These calculated values have been blurred a little, so none is exact

| Compound | Space group | System | Method | Remark | Result |
|---|---|---|---|---|---|
| bixbyite Sc2O3 | - | vacancy-mediated Ca_Sc (V_Sc partner) with charge -4 | approximate r2SCAN | The guest and the vacancy have formal charges of one sign, so they may repel, and be kept together only by the definition | long-range migration barrier (in all three dimensions) 2.6 eV |
| ZnO | P63mc | interstitial La carrying total charge +3, wurtzite | approximate r2SCAN | In r2SCAN a form with the displaced host atom further from the guest, or the host further rearranged, lies up to 0.5 eV below the lowest compact form | activation energy for migration (in all three dimensions) 0.88 eV |
| Si3N4 | - | Zn interstitial carrying total charge 0, β-phase | approximate HSE06 | - | rate-limiting migration barrier (along [0 0 1]) 0.1 eV |
| La2O3 | P-3m1 | interstitial chlorine diffusion, hexagonal, charge -1 | approximate r2SCAN | In r2SCAN a form with the displaced host atom further from the guest, or the host further rearranged, lies up to 0.4 eV below the lowest compact form | hopping barrier for long-range diffusion (within the (0 0 1) plane) 1.19 eV |
| Y3Al5O12 | - | Si interstitial in charge state +4, garnet | approximate r2SCAN | - | migration enthalpy (in all three dimensions) 1.74 eV |
| SiC | - | diffusing Ge interstitials, q = 0, 3C | approximate r2SCAN | - | kinetic barrier to long-range diffusion (in all three dimensions) 0.89 eV |
| InGaZnO4 | - | Ge interstitial in charge state +2, ordered crystalline | approximate HSE06 | - | migration barrier (along [0 1 0]) 2.07 eV |
| YF3 | - | Al in interstitial configuration [+3], orthorhombic | approximate r2SCAN | - | migration barrier (along [0 1 0]) 2.07 eV |
| MgO | - | +2 state of interstitially diffusing Mn, rock-salt, unpaired electrons: 5 | approximate HSE06 | - | migration barrier (in all three dimensions) 1.14 eV |
| hcp Ru | - | Mn_Ru bound to a nearest-neighbour Ru vacancy | approximate r2SCAN | - | diffusion barrier (in all three dimensions) 2.29 eV |
| HfO2 | - | W(Hf) diffusing via V(Hf) [-2], monoclinic | approximate HSE06 | The r2SCAN search in the smaller supercell gave a path whose top lies 0.2 eV above this path's highest saddle in that same cell | long-range migration barrier (along [0 0 1]) 3.24 eV |
| bulk 2H-WS2 | - | Ru interstitial with charge 0, unpaired electrons: 2 | approximate r2SCAN | - | migration barrier (within the (0 0 1) plane) 0.71 eV |